Machine-learning estimates, not calculations

Crystal; Method; Remark; W_sep [J/m²]
TiN(001) on Y2Si2O7(111) (thortveitite structure); surrogate r2SCAN+rVV10; this method failed a lab check: a work of adhesion's change between two substrates; 0.95
Nb6C5(11-1) on top of Na2PtO2(011); surrogate r2SCAN+rVV10; this method failed a lab check: work of separation; 2.37